Estimates, from a fitted model

For each compound: ML-estimated fundamental gap [electron-volts]; ML-estimated polycrystalline bulk modulus [GPa]; ML-estimated thermal conductivity [W/(m K)]
Ba6Mg3SiGe6O23 5.32 84 2.0
Sr2.85Ca0.15Bi2TeO9 2.60 106 1.0
K2SnBr4.8I1.2 [Fm-3m, No. 225] 2.21 12.7 0.51
NbFe2PS2O11 2.41 60 2.2
KBa4Sb3O12 3.66 110 2.1
Ga1.9124Co0.0876O3 4.30 197 7.8
Rb3SH 3.50 15.9 1.1
Zn0.28Cd0.72SnCu2S4 [I-4, No. 82] 1.37 67 3.1
KMg4In5Te12 1.56 22.3 0.9
Ca2VO5 2.87 73 3.3
ZnMg0.1Fe0.9VO4 1.48 149 3.1
SmDy3S6 2.25 80 1.5
Fe0.27Co0.73O 2.52 168 6.3
SiAg2HgTe3.84Se0.16 0.94 38.2 0.39
Mg0.053In0.477Ga0.37Al0.1As 1.05 65 4.5
Co0.92V0.08F2 4.73 99 3.9
LuMgAsO 1.96 92 4.0
LiTlIn2S4 2.38 36.8 1.0
Rb2Pt3Se4 1.60 21.4 1.4
Sr0.91Ba0.09Cu2O2 3.26 79 1.3
Zr0.9Ti0.1GeTe4 0.47 29.8 1.0
Al0.12Ga0.88P 2.28 87 27
La0.9604Lu0.0196FeO3 2.11 169 5.5
Rb0.02Cs0.98EuI3 2.65 14.0 0.65
Tl3SbS2.85Se0.15 1.70 20.8 0.37
CsLaW2O8 4.18 81 2.1
Ba2As1.68Sb0.32S5 2.05 29.0 0.69
Sr2.4Ba0.6MgSb2O9 4.18 121 1.9
NiFS2.7Te0.3 1.53 35.3 2.0
Ga2CuS4 [Fd-3m] 1.20 80 2.2
BaZnSe2 2.68 43.9 1.1
Ba2N2Ni 1.05 52 2.2